Machine-learning estimates, not calculations

formula; theory; ideal work of separation [J/m2]
I222 Ag2BaSnSe4(010) on P-3m1 CaZn2P2(0001); estimated r2SCAN+rVV10; 0.43